Estimated by a model fitted to DFT

Calculations on Se_O–V_O pair in the +2 charge state in HfO2 [P21/c] (monoclinic) with surrogate r2SCAN yield a migration enthalpy of 2.71 eV.
Calculations on C on N's site next to P on Ga's site in wurtzite GaN with surrogate HSE06 yield a binding energy of the complex formed via C_N(-1) + P_Ga(+2) → C_N–P_Ga(+1) of 1.74 eV.
With ML-estimated HSE06, we obtain for a nearest-neighbor pair of substitutional Ti on the Hf sublattice and Sr substituting for Zr in HfZrO4 [Pc] (an ordered alloy) an association energy for Sr_Zr(0) + Ti_Hf(0) → Sr_Zr–Ti_Hf(0) of 0.66 eV.
With surrogate HSE06, we obtain for Cr at an interstitial site and the C_i defect side by side in zinc-blende GaP a binding energy (positive if they attract) (C_i(0) + Cr_i(+1) → C_i–Cr_i(+1)) of 1.27 eV.
Calculations on the Al_Si-N_i complex in α-quartz SiO2 with ML-predicted HSE06 (remark: shallow levels aren't counted) yield a -1/-2 level relative to the VBM of 5.25 eV.
With ML-estimated HSE06, we obtain for the nearest-neighbour pair of the Bi-on-Ge substitution and the Te-on-Ge substitution in diamond-cubic Ge [Fd-3m] a binding energy (positive if they attract) (Fermi level at the conduction band's bottom) of 0.33 eV.
With estimated HSE06, we obtain for a nearest-neighbor pair of interstitial Na and Au substituting for Si in 3C-SiC a pair binding energy (Au_Si(0) + Na_i(+1) → Au_Si–Na_i(+1)) of 0.46 eV.
Calculations on a Be_i interstitial beside Mo at an Al site in alpha-Al2O3 [R-3c] with estimated HSE06 yield a complex binding energy, Mo_Al(-2) + Be_i(0) + e⁻ → Mo_Al–Be_i(-3) of 1.6 eV.